Calculated results with some random noise added

[approximate HSE06] polar orthorhombic HfO2 (Pca21), Sr on Hf's site next to Ta on Hf's site (remark: the host may rearrange around Sr_Hf–Ta_Hf(+2); the host may rearrange around Sr_Hf–Ta_Hf(+1)): +2/+1 thermodynamic level (from VBM) = 0.71 eV
[approximate HSE06] 4H-SiC, vacant C site beside B in place of one Si atom: transition level above valence band (+1/0) = 1.95 eV